Surrogate-model predictions

Calculations on a P4/mmm NbIr(110)/Pnma Ir2Si(100) stack with estimated r²SCAN+rVV10 yield an interface separation energy of 5.7 J m-2.
With estimated r²SCAN+rVV10, we obtain for Sr(001) bonded to C49-type TiSi2(111) (remark: this method has passed no lab check, and failed one on pairs that react) a work of interfacial separation per unit area of 1.69 J m-2.
With estimated r²SCAN+rVV10, we obtain for an I4/mmm Y2BiO2(001)/F-43m CuBr(110) stack (remark: this method failed a lab check: work of separation) an interface separation energy of 1.59 J m-2.
Calculations on P-6m2 WN(10-12) on Pm-3m YPt3(100) with estimated r²SCAN+rVV10 yield an interface separation energy of 5.29 J m-2.
Calculations on a Fm-3m Rb2S(110)/P-3m1 MgCl2(0001) stack with estimated r²SCAN+rVV10 yield an interface separation energy of 0.2 J m-2.
Calculations on a R-3m GaGeTe(0001)/R-3m RbHoO2(10-14) stack with estimated r²SCAN+rVV10 yield an interface separation energy of 0.31 J m-2.
With estimated r²SCAN+rVV10, we obtain for P63/m Nb3Se4(10-10) on P4/mmm K2PtCl4(001) (remark: this method failed a lab check: work of separation) an interface separation energy of 0.81 J m-2.
With estimated r²SCAN+rVV10, we obtain for Pt(001) bonded to VB(101) (remark: this method has passed no lab check, and failed one on pairs that react) a work of interfacial separation per unit area of 4.87 J m-2.
With estimated r²SCAN+rVV10, we obtain for Al3Sc(111) bonded to SrF2(111) (remark: this method failed a lab check: a work of adhesion's change between two substrates) a work of interfacial separation per unit area of 0.43 J m-2.
Calculations on a Fm-3m Ir2P(100)/P4/mmm MnPt(001) stack with estimated r²SCAN+rVV10 yield an interface separation energy of 6.29 J m-2.
With estimated r²SCAN+rVV10, we obtain for a P63/mmc Pt2B(0001)/F-43m CdSe(110) stack (remark: this method failed a lab check: work of separation) an interface separation energy of 1.44 J m-2.
Calculations on Pnma SrSnO3(001) on F-43m GaAs(110) with estimated r²SCAN+rVV10 yield an interface separation energy of 1.44 J m-2.
With estimated r²SCAN+rVV10, we obtain for a Cmc21 Bi2GeO5(110)/P63mc GaN(11-20) stack an interface separation energy of 0.9 J m-2.
With estimated r²SCAN+rVV10, we obtain for Fm-3m BaS(100) on P4/nmm BiOCl(001) an interface separation energy of 0.3 J m-2.
With estimated r²SCAN+rVV10, we obtain for a R-3m Bi(01-12)/P-6m2 MoP(0001) stack an interface separation energy of 3.35 J m-2.
Calculations on Fm-3m DyH2(111) on Fm-3m La(100) with estimated r²SCAN+rVV10 yield an interface separation energy of 1.42 J m-2.
With estimated r²SCAN+rVV10, we obtain for a Cmce Ga(001)/Pnma Pt3Ge2(100) stack an interface separation energy of 2.72 J m-2.
Calculations on CuAu(101) bonded to WO3(010) with estimated r²SCAN+rVV10 (remark: this method failed a lab check: a work of adhesion's change between two substrates) yield a work of interfacial separation per unit area of 0.47 J m-2.
Calculations on a P21/m ZrTe3(001)/F-43m AlAs(110) stack with estimated r²SCAN+rVV10 (remark: this method failed a lab check: work of separation) yield an interface separation energy of 0.42 J m-2.
With estimated r²SCAN+rVV10, we obtain for a P4/mmm MnPt(001)/Fd-3m Ti2C(100) stack an interface separation energy of 3.32 J m-2.
With estimated r²SCAN+rVV10, we obtain for a Fm-3m Au(100)/P63/mmc PdTe(10-10) stack an interface separation energy of 1.39 J m-2.
With estimated r²SCAN+rVV10, we obtain for an I4/mmm TiGa3(112)/P63/mmc Ti(0001) stack an interface separation energy of 4.02 J m-2.
With estimated r²SCAN+rVV10, we obtain for a P63/mmc Co(0001)/Pm-3n Nb3Sn(111) stack an interface separation energy of 3.62 J m-2.
With estimated r²SCAN+rVV10, we obtain for R-3m Bi(0001) on Cmcm TaB(010) an interface separation energy of 1.88 J m-2.